Estimated by a model fitted to DFT

Au2O3 (110)/Sb2Te3 (0001) stack by ML-r2SCAN+rVV10 => work of separation 1.7 J/m2
P42/mnm MoO2(001) on P4/mmm TiAl(101) by ML-r2SCAN+rVV10 => work of separation 3.22 J/m2
V3Ge (110)/Ge (110) stack by ML-r2SCAN+rVV10 (remark: this method failed a lab check: work of separation) => work of separation 4.21 J/m2
AuSn4 (001)/GaSe (0001) (P63/mmc) stack by ML-r2SCAN+rVV10 (remark: this method failed a lab check: work of separation) => work of separation 0.3 J/m2
Pnnm Zr2Se(110) on Im-3m Ir3Ge7(110) by ML-r2SCAN+rVV10 => work of separation 2.95 J/m2
Zr2InN (0001)/TmAu (110) stack by ML-r2SCAN+rVV10 => work of separation 2.97 J/m2
Al (100)/Cr3Si (100) stack by ML-r2SCAN+rVV10 => work of separation 3.54 J/m2
VIr3 (110)/NaF (100) stack by ML-r2SCAN+rVV10 (remark: this method failed a lab check: work of separation) => work of separation 0.66 J/m2
hexagonal Co (0001)/Ir3Ge7 (100) stack by ML-r2SCAN+rVV10 => work of separation 3.11 J/m2
LiTl (100)/ThRh3 (100) stack by ML-r2SCAN+rVV10 => work of separation 3.04 J/m2
Al (111)/Li2O (110) (antifluorite type) interface by ML-r2SCAN+rVV10 (remark: this method failed a lab check: a work of adhesion's change between two substrates) => work of separation 1.38 J/m2
Mo(110) on BN(0001) (layered boron nitride structure) by ML-r2SCAN+rVV10 (remark: this method failed its lab check) => work of separation 1.04 J/m2
Rb2PtCl6 (111)/Pb3O4 (110) stack by ML-r2SCAN+rVV10 => work of separation 0.32 J/m2
Fm-3m HfN(100) on Fm-3m CdF2(111) by ML-r2SCAN+rVV10 (remark: this method failed a lab check: work of separation) => work of separation 2.27 J/m2
LaZn5 (0001)/Ca4P2O (001) stack by ML-r2SCAN+rVV10 (remark: this method failed a lab check: work of separation) => work of separation 1.3 J/m2
SnS (100)/B6O (10-11) stack by ML-r2SCAN+rVV10 => work of separation 1.65 J/m2
Hf5Al3N (0001)/NiAl (110) stack by ML-r2SCAN+rVV10 => work of separation 3.35 J/m2
Fm-3m Rh2P(111) on P4/mmm CoPt(001) by ML-r2SCAN+rVV10 => work of separation 3.04 J/m2
Mo2N (001)/Li (110) stack by ML-r2SCAN+rVV10 => work of separation 2.14 J/m2
P-31m PbSb2O6(10-12) on R-3m CaCN2(01-12) by ML-r2SCAN+rVV10 => work of separation 1.05 J/m2
Cu (100)/CaMoO4 (101) stack by ML-r2SCAN+rVV10 (remark: this method failed a lab check: work of separation) => work of separation 0.81 J/m2
Mg (10-11)/Sn (100) stack by ML-r2SCAN+rVV10 => work of separation 1.34 J/m2
KrF2 (101)/NaErS2 (0001) stack by ML-r2SCAN+rVV10 => work of separation 0.66 J/m2
β-W (100)/Ta5N6 (10-10) stack by ML-r2SCAN+rVV10 => work of separation 5.4 J/m2